* body-centered cubic Ru, Mo at infinite dilution: ML-r2SCAN meta-GGA ΔH_sol (elemental solute reference) -0.47 eV
* Sb (space group I41/amd), dilute Zr solute: ML-r2SCAN meta-GGA ΔH_sol (elemental solute reference) -0.46 eV